Estimates, from a fitted model

For each compound: ML-estimated volume per atom [Å³]; ML-estimated bulk modulus K [gigapascals]
Rb3Gd2Br9 (P-3m1) 35.4 15.4
Ga2Ba4SO10 16.63 77
CaInLuO7P2 13.54 83
Cs2GaInTe4 40.3 14.9
PrP3H5NO10 11.23 41.4
BaHg2N2 20.3 56
LiFeSe2 21.6 32.9
EuGa2Ni 19.21 66
KEuTe2O8 14.46 75
RbCu2Br3 28.4 15.9
HoCCo4 12.26 175
AsC3Se3NF11 16.38 9.8
H6C3N2Cl3 12.45 10.6
Cu4NiTi2O7 11.49 126
Ce3TiAs5 22.4 81
BaAsSeO5F 15.23 52
Na3IrHO4 12.24 44.5
Pb7IF6 (#174) 21.9 43.9
K3NaV4H2O13 14.59 30.9
Li6OF5 8.28 70
Cs2Ni2WSCl10 26.6 16.7
K2NaNdCl6 29.2 19.7
Na2Pt(ClO3)6 14.35 19.4
LiCrAs3P11O34 12.93 40.0